Estimates, from a fitted model

The ML-estimated band gap associated with Ga0.96Co0.04N is 2.94 electronvolts.

The ML-estimated band gap associated with Zn₄Y₈Sr₅O₂₁ is 4.15 electronvolts.

The ML-estimated band gap associated with TiAgO₂ is 2.16 electronvolts.

The ML-estimated heat of formation associated with Ti₄Zr₂SiO₁₀ is -3.3 eV/atom.